Surrogate-model predictions

Crystal; Case; Theory; Remark; Transition level above valence band (+3/+1) [eV]
baddeleyite-type hafnium oxide; Li_Hf-Si_O; estimated HSE06; shallow levels aren't counted; 2.37